Surrogate-model predictions

* P4/mmm FeNi(100) on Fd-3m Bi2Ru2O7(111): ML-predicted r2SCAN+rVV10 W_sep 2.8 J/m2
* tetragonal Y2BiO2(103) grown on tetragonal MnIr(110): ML-predicted r2SCAN+rVV10 W_sep 2.17 J/m2
* tetragonal TiAl(101) grown on rhombohedral RbHoSe2(10-14): ML-predicted r2SCAN+rVV10 (remark: this method failed a lab check: work of separation) W_sep 1.02 J/m2
* orthorhombic MoGe2(100) grown on cubic YZn(100): ML-predicted r2SCAN+rVV10 W_sep 3.38 J/m2
* tetragonal Ba3TiS5(001) grown on tetragonal BaO2(001): ML-predicted r2SCAN+rVV10 W_sep 0.66 J/m2
* film of W(110) on Re-ended ReB2(0001): ML-predicted r2SCAN+rVV10 (remark: this method has passed no lab check, and failed one on pairs that react) W_sep 6.91 J/m2
* P-3m1 PdTe2(0001) on P-3m1 CaMg2N2(0001): ML-predicted r2SCAN+rVV10 (remark: this method failed a lab check: work of separation) W_sep 0.78 J/m2
* Pnma CaZrO3(001) on Pnma PrScO3(100): ML-predicted r2SCAN+rVV10 W_sep 2.76 J/m2
* Fm-3m Cu(111) on I4/mmm Sr2TiO4(110): ML-predicted r2SCAN+rVV10 (remark: this method failed a lab check: work of separation) W_sep 0.97 J/m2
* film of Ta(110) on CaMoO4(001): ML-predicted r2SCAN+rVV10 (remark: this method failed a lab check: a work of adhesion's change between two substrates) W_sep 2.26 J/m2
* P2/c ScTaO4(010) on Cmc21 Si2N2O(110): ML-predicted r2SCAN+rVV10 W_sep 2.65 J/m2
* δ-TaNi3(100) grown on hexagonal SrAgP(0001): ML-predicted r2SCAN+rVV10 (remark: this method failed a lab check: work of separation) W_sep 2.29 J/m2
* P42/nmc HfO2(100) on Immm Sr2PdO3(001): ML-predicted r2SCAN+rVV10 W_sep 1.78 J/m2
* α-CaF2(110) grown on cubic perovskite KMgH3(100): ML-predicted r2SCAN+rVV10 W_sep 0.59 J/m2
* hexagonal YB2(10-11) grown on hexagonal TaSi2(0001): ML-predicted r2SCAN+rVV10 W_sep 3.06 J/m2
* trigonal MgBe2N2(0001) grown on hexagonal WSe2(0001): ML-predicted r2SCAN+rVV10 W_sep 0.35 J/m2
* C2/m Ni3Sn4(100) on Im-3m Fe(111): ML-predicted r2SCAN+rVV10 W_sep 3.67 J/m2
* tetragonal TaMoN(001) grown on tetragonal Sr2TiO4(001): ML-predicted r2SCAN+rVV10 (remark: this method failed a lab check: work of separation) W_sep 0.97 J/m2
* rhombohedral PdCoO2(0001) grown on rhombohedral MoS2(0001): ML-predicted r2SCAN+rVV10 (remark: this method failed a lab check: work of separation) W_sep 2.46 J/m2
* cubic Ba3SnO(111) grown on α-Ga(100): ML-predicted r2SCAN+rVV10 W_sep 1.7 J/m2
* tetragonal BaSe3(100) grown on hexagonal BeO(10-10): ML-predicted r2SCAN+rVV10 W_sep 0.5 J/m2
* P63/mmc MoS2(0001) on Fm-3m Ba2MgWO6(111): ML-predicted r2SCAN+rVV10 W_sep 0.51 J/m2
* Fm-3m NbN(100) on P-3m1 HfSe2(0001): ML-predicted r2SCAN+rVV10 (remark: this method failed a lab check: work of separation) W_sep 1.2 J/m2
* orthorhombic perovskite BaTiO3(010) grown on tetragonal Sr3Ti2O7(001): ML-predicted r2SCAN+rVV10 W_sep 0.73 J/m2